Machine-learning estimates, not calculations

3C-SiC, O_C-Te_C pair
functional: ML-estimated HSE
binding energy ((O_C–Te_C) (q = +2) formed from O_C (q = 0) + Te_C (q = +2), positive if bound): 1.25 eV

monoclinic HfO₂ [#14], K_Hf-Ni_Hf pair
functional: ML-estimated HSE
binding energy (EF = Ev + Eg/2, positive if bound): -0.55 eV